formula; symmetry; system; functional; remark; result
NaBaP₃O₉·3H₂O; P1̄; -; ML-r2SCAN; -; bulk modulus 32 GPa
BaCa₃Pd (100); I4mm; -; ML-RPBE; -; adsorption energy of H by RPBE -0.6 eV
F-43m TiPtSn(110) on Fddd SrN6(011); -; -; ML-r2SCAN+rVV10 with HSE06 band edges; -; valence offset (film less substrate) 2.8 eV
Al₄Sb₂SeTe₂; Cm; -; ML-HSE06; -; predicted band gap 1.9 eV
Ba₂O₆SrTe; R3̄; N_O center, in the growth limit that most favours this defect; ML-r2SCAN with HSE06 band edges; further charges may be stable; formation energy with Fermi level in mid gap 3.5 eV
HfMoSe₂Te₂; P3̄m1; -; ML-r2SCAN; -; formation energy -0.8 eV per atom
Co₂Se₁₂Te₄Zn₃; I4mm; -; ML-PBEsol; -; phonon-limited resistivity at 300 K 97 μΩ cm
Ge₃O₁₂SeSr₃Zn₄; P4̄3n; -; ML-r2SCAN; -; shear modulus 24 GPa
Ge₂Mo₆Pb₂Ru₃Te₁₆; P1; at a temperature of 300 K; ML-r2SCAN+rVV10; -; isotopically pure lattice thermal conductivity 1.7 W/(m K)
Rh₃ScY₂; Cmmm; -; ML-r2SCAN, quasi-harmonic to first order; -; mean linear thermal expansion at 300 K by r2SCAN 10 10⁻⁶/K
Al₂CuPt₉; P3̄c1; -; ML-r2SCAN; -; bulk modulus 245 GPa
BrCaLaSe₂; C2/m; -; ML-r2SCAN+rVV10; -; shear modulus 17 GPa
largely disordered Cr3Ca on amorphous Al2O3 with 2 O/nm² between them; -; -; ML-r2SCAN; "a learned potential made the glass; this method failed a lab check"; effective work function 3.3 eV
crystalline WVC₂/HfO₂ gate stack; -; -; ML-r2SCAN; "a learned potential made the glass; this method failed a lab check"; effective work function 4.4 eV
non-crystalline Te₄₇Hf₃₂Sb₁₆S₅; -; -; ML-r2SCAN+rVV10; a learned potential made the glass; density 7.8 g/cm³
HNNaO₂P; R3̄; sodium vacancy diffusion, ion charge: 2, path: the easiest; ML-HSE06 on a learned potential's paths; -; migration barrier 0.6 eV
RhO₂ on top of AlGaN₂ (101̄0); -; -; ML-r2SCAN with HSE06 band edges; this method failed a lab check; electron barrier 2.6 eV
AgHgSe; C2/m; -; ML-r2SCAN+rVV10; -; shear modulus 10 GPa
CoFe₄Mn₂Pd₁₂V; P1; -; ML-r2SCAN; -; shear modulus 59 GPa
Cu₃Mn₂O₁₀SrY₂; P1; -; ML-HSE06; -; static dielectric constant 18
Cs₂GeS₄Zn; Fddd; -; ML-r2SCAN+rVV10; -; formation energy -1.1 eV per atom
PtSn on top of BeTe (001); -; -; ML-r2SCAN; -; interface energy 0.9 J/m²
Ca₆GaN₅; P6₃/mcm; La_Ca center; ML-r2SCAN with HSE06 band edges; further charges may be stable; transition level above valence band (+1/0) 1.6 eV
Ta₂GaC (0001) [P6₃/mmc]/Ca₃VN₃ (010) [Cmcm]; -; -; ML-r2SCAN+rVV10 with HSE06 band edges; this method failed a lab check; electron barrier 0.6 eV